compound  space group  case  theory  γ_surf [J m⁻²]
Rb2SbB3O8  P21/c  (100) surface  ML-r²SCAN  0.4